Output of a DFT surrogate for possibly hypothetical materials (not first-principles results).

Within ML-r2SCAN, the crystalline Cr3V/a-Al2O3 interface, interfacial oxygen 4.5 nm⁻² (remark: a learned potential made the glass; this method failed a lab check) is found to have an effective metal work function of 4.35 eV.

Within ML-r2SCAN+rVV10, amorphous Fe52Al48 oxynitride with 42% N (remark: a learned potential made the glass) is found to have a mass density of 4.16 g cm⁻³.

Within ML-r2SCAN with HSE06 band edges, vanadium on the copper site in CuBeInSe3 (space group Cm, No. 8) (in the growth that favours it most) (remark: further charges may be stable) is found to have a defect formation energy at mid-gap of 1.62 eV.

Within ML-r2SCAN+rVV10, amorphous Pt70Sc30 oxide (remark: a learned potential made the glass) is found to have a formation energy per atom (E_form) of -1.93 eV/atom.

Ba2CaSeO6 (space group Fm-3m, No. 225) was studied in ML-HSE06, where its predicted bandgap equals 4.26 eV.

Within ML-r2SCAN with HSE06 band edges, an yttrium vacancy defect (v_Y) in Ti3Y2Se5 (space group I-43m, No. 217) (remark: further charges may be stable) is found to have an acceptor level (0/−) above Ev of 0.35 eV.

Within ML-r2SCAN+rVV10, double-layer NiPS3 (remark: this method failed a lab check) is found to have an ideal work of separation of 0.276 J/m2.

Ti5Ru4Ga (space group P4/mmm, No. 123) was studied in ML-r2SCAN, where its B0 equals 199 GPa.